These calculated values have been blurred a little, so none is exact.

The table lists the approximate PBE0 E_bind for P(Si)^{+} + V(Si)^{0} → (P(Si)–V(Si))^{+} (> 0 is attractive) for the (P(Si) + V(Si)) complex in zircon-type ZrSiO4 (remark: P_Si–v_Si(+1) can rearrange into a lower defect; the host may rearrange around P_Si–v_Si(+1); P_Si–v_Si can rearrange into a lower defect; v_Si(0) can rearrange into a lower defect; the host may rearrange around v_Si(0); v_Si can rearrange into a lower defect) as about -0.56 eV.
Using approximate DFT-r2SCAN, we find that the (0/−) charge transition level above the VBM for the (Ga(Si) + C(i)) complex in 4H-silicon carbide is about 1.6 eV.
If you need the (+/0) charge transition level above the VBM for Be on C's site next to P on C's site in C (Fd-3m), approximate DFT-HSE06 gives about 0.9 eV.
When 1L-HfNBr/1L-MoTe2 (remark: this method failed a lab check: barrier for holes) is treated with approximate r2SCAN+rVV10 with HSE06 band edges, the ΔEv (MoTe2 relative to HfNBr) is about 1.96 eV.
Checked the approximate DFT-r2SCAN (+/0) charge transition level above the VBM for the (B(Si) + O(i)) complex in beta-silicon nitride (P63/m, hexagonal) (remark: B_Si–O_i(+1) can rearrange into a lower defect; B_Si–O_i(0) can rearrange into a lower defect; B_Si–O_i can rearrange into a lower defect) and got 0.0 eV.
Q: What is the approximate DFT-HSE06 migration barrier in all three dimensions for In(i) diffusion in zinc-blende ZnTe (q = +3) (remark: In r2SCAN a form with the displaced host atom further from the guest, or the host further rearranged, lies up to 0.9 eV below the lowest compact form)? A: about 1.0 eV.
